Approximate values from a learned model for known or invented materials (not simulated directly):

compound; symmetry; system; method; result
Nb2BeSi; Amm2; (111) slab; ML-RPBE; adsorption energy of CO by RPBE -1.95 eV
ScVBi; I4/mmm; (001) slab; ML-RPBE; adsorption energy of OH by RPBE -0.98 eV